According to ML-r2SCAN, Ba3Ca2B10Ir10 in #98 has an estimated band gap of 0.00 eV.
At the ML-r2SCAN+rVV10 level, Tl40Te2S3O35 in #6 shows an estimated band gap of 1.06 eV.
According to ML-r2SCAN, Cs3Ba3Li5Al2H20 in #63 has an estimated band gap of 3.14 eV.
At the ML-r2SCAN+rVV10 level, Ge5Te6Br8 in #4 shows an estimated band gap of 1.29 eV.